Estimated by a model fitted to DFT

R-3m RbSmO2(10-11) on P63mc BeO(10-10)
functional: ML-predicted r2SCAN+rVV10
ideal work of separation: 0.27 J m⁻²

tetragonal ZnSnP2(110) with a hexagonal Hf5Ge3(10-10) overlayer
functional: ML-predicted r2SCAN+rVV10
remark: this method failed a lab check: work of separation
ideal work of separation: 2.77 J m⁻²

tetragonal SrO2(001) with a cubic ScS(100) overlayer
functional: ML-predicted r2SCAN+rVV10
remark: this method failed a lab check: work of separation
ideal work of separation: 4.42 J m⁻²

CsCl-type PrHg(111) with a tetragonal CoPt(001) overlayer
functional: ML-predicted r2SCAN+rVV10
ideal work of separation: 3.7 J m⁻²

AlB2-type YSi2(10-11) with an orthorhombic Cu2GeTe3(121) overlayer
functional: ML-predicted r2SCAN+rVV10
ideal work of separation: 0.95 J m⁻²

hexagonal MoSe2(0001) with an orthorhombic Ge2ON2(100) overlayer
functional: ML-predicted r2SCAN+rVV10
ideal work of separation: 0.43 J m⁻²

tetragonal CdZnTe2(100) [zincblende (110)] with a tetragonal SrS2(001) overlayer
functional: ML-predicted r2SCAN+rVV10
ideal work of separation: 0.55 J m⁻²

L12 CuAu3(100) with a monoclinic TaSe3(001) overlayer
functional: ML-predicted r2SCAN+rVV10
ideal work of separation: 1.24 J m⁻²

cubic MgS(100) with a TaN(11-20) [P-6m2] overlayer
functional: ML-predicted r2SCAN+rVV10
remark: this method failed a lab check: work of separation
ideal work of separation: 1.38 J m⁻²

α-V3S(110) with an orthorhombic PdGe(101) overlayer
functional: ML-predicted r2SCAN+rVV10
ideal work of separation: 2.74 J m⁻²

delafossite PtCoO2(01-12) with a cubic YMg(111) overlayer
functional: ML-predicted r2SCAN+rVV10
ideal work of separation: 3.16 J m⁻²

cubic CuBr(110) with a fcc Pt(100) overlayer
functional: ML-predicted r2SCAN+rVV10
remark: this method failed a lab check: work of separation
ideal work of separation: 1.39 J m⁻²

P4/mbm Ta3B2(110) on P-3m1 TiTe2(0001)
functional: ML-predicted r2SCAN+rVV10
ideal work of separation: 1.83 J m⁻²

tetragonal TiGa3(001) with a cubic CoSi(100) overlayer
functional: ML-predicted r2SCAN+rVV10
ideal work of separation: 3.21 J m⁻²

2H-AgAlO2(10-10) with a tetragonal MoO2(100) overlayer
functional: ML-predicted r2SCAN+rVV10
remark: this method failed a lab check: work of separation
ideal work of separation: 0.51 J m⁻²

hexagonal NbN(10-10) with a cubic YZn(100) overlayer
functional: ML-predicted r2SCAN+rVV10
ideal work of separation: 3.16 J m⁻²